Calculated results with some random noise added

We ran approximate HSE06 on the 1NN complex of one Ca atom in place of a host Hf atom with W at a site normally held by Hf in monoclinic HfO2 (P21/c) and found that its energy lowering upon pairing, Ca_Hf(-2) + W_Hf(-1) → Ca_Hf–W_Hf(-3) is -0.64 eV.